# Properties predicted by machine learning for known or invented materials (not calculations)

[ML-r²SCAN] hexagonal Ti4GaCN2 (space group #194): Young's modulus = 370 GPa
[ML-r²SCAN shifted to the HSE06 gap] orthorhombic SrYb2O4 (space group #62): birefringence at long wavelengths = 0.030